1. orthorhombic Cs2CuNbS4 [Fddd], point defect V_{S}^{×}, at the S-rich extreme: ML-r²SCAN+rVV10 defect formation energy 4.02 eV
2. trigonal Mo2CSb2 [P-3m1], (0001) surface plane: ML-DFT (r2SCAN) WF 4.39 eV
3. tetragonal CaFeAsF: ML-DFT (r2SCAN) shear modulus G 41.9 GPa
4. interface of Ga0.75Al0.25N with Al0.75In0.25N, (0001) orientation, at the in-plane lattice constant of ZnO: ML-HSE06 with spin–orbit coupling (remark: this method failed a lab check) conduction-band edge of the second layer above that of the first layer -0.11 eV